Calculated results with some random noise added

TiO2 [I41/amd], -1 state of the N interstitial, anatase
functional: approximate HSE06
kinetic barrier to long-range diffusion (within the (0 0 1) plane): 2.18 eV

bixbyite Y2O3, Hf_Y-Si_Y pair
functional: approximate HSE06
binding energy (positive if they attract) (between neutral defects): 1.34 eV

HfZrO4 [Pc], Ta at a site normally held by Hf next to Y at a site normally held by Zr, an ordered alloy
functional: approximate HSE06
fixed-charge binding energy (q = -1): 0.48 eV

α-quartz SiO2, nearest-neighbor pair of a S_O substitution and P at a Si site
functional: approximate HSE06
fixed-charge binding energy (q = +2): -1.29 eV

baddeleyite (ZrO2), substitutional La on the Zr sublattice next to a H interstitial
functional: approximate HSE06
binding energy when E_F lies at the conduction band's bottom: 0.09 eV

diamond cubic Si [Fd-3m], indium in place of one silicon atom beside substitutional aluminum on the silicon sublattice
functional: approximate HSE06
binding energy (positive if they attract) (Al_Si(-1) + In_Si(0) → Al_Si–In_Si(-1)): 0.57 eV

wurtzite GaN [P63mc], Sc occupying one Ga site with the Mg-on-Ga substitution as its nearest neighbour
functional: approximate HSE06
binding energy (positive if they attract) (Mg_Ga(0) + Sc_Ga(0) → Mg_Ga–Sc_Ga(0)): 0.12 eV

bcc Mo, N atom at an interstitial site
functional: approximate r2SCAN
long-range migration barrier (in all three dimensions): 0.65 eV

hexagonal La2O3, Hf on La's site next to N on O's site
functional: approximate HSE06
remark: the host may rearrange around N_O(+2)
energy gain upon Hf_La(+1) + N_O(+2) → Hf_La–N_O(+3): 0.62 eV

monoclinic HfO2 [P21/c], Sn_Hf-N_i complex
functional: approximate HSE06
remark: N_i can rearrange into a lower defect
fixed-charge binding energy (q = +3): 0.74 eV

InGaZnO4 [P2/m], W-on-In substitution paired with F on the O sublattice at nearest-neighbour distance, an ordered alloy
functional: approximate HSE06
remark: at or just beyond a band edge in HSE06
transition level above valence band (+2/+1): 3.42 eV

GaSb [F-43m], H on interstitial sites, q = +1, zinc-blende
functional: approximate HSE06
migration energy (in all three dimensions): 0.33 eV

monoclinic Ga2O3, Hf occupying one Ga site immediately neighbouring a single Li atom replacing Ga
functional: approximate HSE06
position of the +1/0 level above the VBM: 1.13 eV

bulk hexagonal BN, complex of a C_N substitution and a V_B vacancy
functional: approximate HSE06
remark: C_N–v_B(-3) may not be converged; C_N–v_B can rearrange into a lower defect; v_B can rearrange into a lower defect
association energy for C_N(-1) + v_B(-2) → C_N–v_B(-3): -0.84 eV

zinc-blende CdTe [F-43m], 1NN complex of a vacancy on the Te sublattice with Ga at a site normally held by Cd
functional: approximate HSE06
binding energy of the -1 complex: 0.93 eV

MgO [Fm-3m], first-neighbour pair formed by Ga at a site normally held by Mg and B substituting for Mg
functional: approximate HSE06
transition level for +2/0 relative to the VBM: 5.14 eV